None of the values below was calculated or measured; each is a machine-learned estimate of what the named method would yield. Some random noise has been added.

For reference, the ML-predicted r2SCAN interfacial work of separation for Y(0001) in contact with tetragonal zirconia-type ZrO2(001) across an interface containing Cl at an areal density of 12.0 nm^-2 (remark: not checked against measurements) is 0.9 J/m².
Modelling an overlayer of Ag(111) on rock salt-type SrO(001) with Mn at an areal density of 3.8 nm^-2 at the buried interface (remark: not checked against measurements) with ML-predicted r2SCAN, one finds that the relaxed separation work is 1.1 J/m².
The value we adopt for the ML-predicted r2SCAN relaxed work of separation (cost per unit area of detaching the film, with the impurity on the more favourable face) of an overlayer of TiN(001) on rock salt-type MgO(110) with O at a dose of 9.4e14 cm^-2 at the buried interface (remark: not checked against measurements) is 0.6 J/m².
The ML-predicted r2SCAN+rVV10 prediction for the relaxed work of separation of Sn(100) in contact with TiSi2(010) (C54 structure) across an interface containing F at a coverage of 3/4 ML (remark: this method has passed no lab check, and failed one on pairs that react) is 0.42 J/m².
ML-predicted r2SCAN+rVV10 work of separation after relaxation for the Al(111)/Ti-ended aluminium diboride-type TiB2(0001) junction incorporating N at 9.0 atoms per nm² (remark: this method has passed no lab check, and failed one on pairs that react): 2.8 J/m².
Next is the TiAl(101)/Pd-ended PdCoO2(0001) (delafossite structure) interface with 7.3 C atoms per square nanometre (remark: this method has passed no lab check, and failed one on pairs that react), where ML-predicted r2SCAN+rVV10 puts the relaxed work of separation (impurity left on the energetically preferred surface) at 4.8 J/m².
The short answer is that the ML-predicted r2SCAN relaxed separation work (lower of the values for leaving the impurity on the film or on the substrate) for the RuAl(110)/W-ended tungsten carbide-type WC(0001) junction incorporating an amount of S equivalent to 0.29 ML (remark: not checked against measurements) is about 1.5 J/m2.
The entry for Cu3Au(111)/TiSi2(111) (C49 structure) with 10.9 atoms/nm² of S between film and substrate (remark: this method has passed no lab check, and failed one on pairs that react) records the ML-predicted r2SCAN+rVV10 work of separation after relaxation as 0.9 J/m2.
The ML-predicted r2SCAN+rVV10 number for the relaxed work of separation (cost per unit area of detaching the film, with the impurity on the more favourable face) of Ag(001) on tetragonal zirconia-type ZrO2(001) with an amount of C equivalent to 1/2 ML between them (remark: this method failed a lab check: a work of adhesion's change between two substrates) is about 0.66 J/m2.
Question: For Pt(001) in contact with rock salt-type LiCl(001) across an interface containing an amount of Cl equivalent to 1.08 ML (remark: not checked against measurements), what is the work of separation (relaxed separated slabs minus the joined interface, per unit area, with the impurity on its preferred side) in ML-predicted r2SCAN? Answer: 0.1 J/m².
Evaluating the film-substrate work of separation (including relaxation, with the impurity remaining on the surface where it is more stable) for NbC(001) (rock salt structure) coated with Mg(0001), with Cr impurities at 1.2e15 cm⁻² at the boundary (remark: this method has passed no lab check, and failed one on pairs that react) with ML-predicted r2SCAN+rVV10 gives 2.7 J/m2.
In the case of Ca(001)/Ga2O3(100) (β-gallia structure) with Mg at a dose of 1.4e15 cm^-2 between film and substrate (remark: not checked against measurements), the separation energy per unit area (after relaxation, impurity kept on the side that minimizes the energy) from ML-predicted r2SCAN is 1.05 J/m².
For Pd(111) bonded to BaO(001) (rock salt structure) with 8.0 B atoms per square nanometre in between (remark: this method failed a lab check: a work of adhesion's change between two substrates), we find the ML-predicted r2SCAN+rVV10 relaxed film-substrate work of separation to be about 3.0 J/m2.
Turning to a layer of V(110) on a substrate of rutile-type TiO2(100) with a sheet density of 1.2e15 Al atoms per cm² sandwiched between them (remark: not checked against measurements), the ML-predicted r2SCAN interfacial work of separation amounts to 1.49 J/m2.
